Machine-learning estimates, not calculations

Compound  Theory  Remark  Work of interfacial separation [J m⁻²]
Fm-3m Cu(100) on P63mc CdBr2(0001)  ML-estimated r²SCAN+rVV10  this method failed a lab check: work of separation  0.37
ZnIn2Se4(001) covered by KH(110)  ML-estimated r²SCAN+rVV10  -  1.28
Xe(100) covered by TiSe(10-10)  ML-estimated r²SCAN+rVV10  this method failed a lab check: work of separation  0.14
LaZn(110) covered by Gd2BiO2(103)  ML-estimated r²SCAN+rVV10  -  1.67
rock-salt NbN(100) covered by PdCu3(110)  ML-estimated r²SCAN+rVV10  -  2.16
LaAsTe(001) covered by FeNi(100)  ML-estimated r²SCAN+rVV10  this method failed a lab check: work of separation  1.69
CaCN2(01-12) covered by TaSb2(20-1)  ML-estimated r²SCAN+rVV10  this method failed a lab check: work of separation  0.35
TiB2(10-12) covered by TiSe(10-10)  ML-estimated r²SCAN+rVV10  -  2.32